Neural-network predictions for possibly hypothetical materials.

We ran ML-DFT (r2SCAN) on Ba3IrO6 in C2/m and found that its hole mass is 4 m_e. When trigonal GaTiSbO6 in P312 is calculated with ML-DFT (r2SCAN), the hole mass is 2.5 m_e. When trigonal RbBiMnCl6 in P-31c is calculated with ML-r2SCAN+U, the hole mass is 21 m_e. We ran ML-r2SCAN+U on tetragonal CuBe5O6 in P42/mmc and found that its hole mass is 3 m_e. We ran ML-r2SCAN+rVV10 on C12H12Li2O14Rb2 in R-3m and found that its hole mass is 7 m_e. We ran ML-DFT (r2SCAN) on tetragonal Ba6TiSnO10 in P4/mmm and found that its hole mass is 1.5 m_e. We ran ML-r2SCAN+rVV10 on RbCeTeS in R3m and found that its hole mass is 22 m_e. When monoclinic CuInVTe2Se in Cc is calculated with ML-DFT (r2SCAN), the hole mass is 1.7 m_e. When tetragonal holmium oxysulfate in P-421m is calculated with ML-r2SCAN+rVV10, the hole mass is 4 m_e. We ran ML-r2SCAN+U on monoclinic CsMgYF6 in P21/m and found that its hole mass is 12 m_e. When Sr3Ru2O9 in P-1 is calculated with ML-DFT (r2SCAN), the hole mass is 14 m_e. When monoclinic Rb2MgGeTeSe in P21 is calculated with ML-r2SCAN+rVV10, the hole mass is 1.4 m_e. When rhombohedral Li2Pb(BO3)2 in R-3m is calculated with ML-DFT (r2SCAN), the hole mass is 2.2 m_e. We ran ML-r2SCAN+U on trigonal MgTi5Cu4O12 in P31m and found that its hole mass is 8 m_e. When Sb(SeO3)F in P21/m is calculated with ML-r2SCAN+rVV10, the hole mass is 2.1 m_e. We ran ML-r2SCAN+rVV10 on ZnH20C25N5ClO4 in P-1 and found that its hole mass is 10 m_e. We ran ML-r2SCAN+rVV10 on rhombohedral Rb3NbPoTe3 in R3m and found that its hole mass is 1.6 m_e. We ran ML-r2SCAN+U on orthorhombic CuMnSbO4F2 in Pna21 and found that its hole mass is 7 m_e. We ran ML-r2SCAN+U+rVV10 on rhombohedral MnCrHfO7 in R-3 and found that its hole mass is 8 m_e. We ran ML-r2SCAN+rVV10 on monoclinic Ca6AsP2I3 in C2/m and found that its hole mass is 2.0 m_e. We ran ML-r2SCAN+U on triclinic In3F10 in P-1 and found that its hole mass is 13 m_e. When tetragonal Ba3Lu2O6 in P42/ncm is calculated with ML-DFT (r2SCAN), the hole mass is 2.1 m_e. When Sr2GeTe2W2S12 in P1 is calculated with ML-r2SCAN+rVV10, the hole mass is 3 m_e. When Ba2ZnPN in P21/m is calculated with ML-r2SCAN+rVV10, the hole mass is 0.4 m_e. When Cs3RbLi2Cu2F12 in P3 is calculated with ML-DFT (r2SCAN), the hole mass is 36 m_e. When monoclinic CaSbAsF12 in Cm is calculated with ML-DFT (r2SCAN), the hole mass is 21 m_e. When orthorhombic Ni2SnO4 in Pbam is calculated with ML-DFT (r2SCAN), the hole mass is 3.1 m_e. When triclinic Cu2MnHfS4 in P-1 is calculated with ML-r2SCAN+rVV10, the hole mass is 1.4 m_e. We ran ML-r2SCAN+rVV10 on orthorhombic BaAc2GeOsCl8 in P21212 and found that its hole mass is 7 m_e. We ran ML-r2SCAN+rVV10 on orthorhombic K2GeP2 in Ibam and found that its hole mass is 1.2 m_e. When monoclinic LaAgSnSe3 in P21/m is calculated with ML-r2SCAN+rVV10, the hole mass is 0.9 m_e. We ran ML-DFT (r2SCAN) on Ac3Re2O10 in C2/m and found that its hole mass is 8 m_e.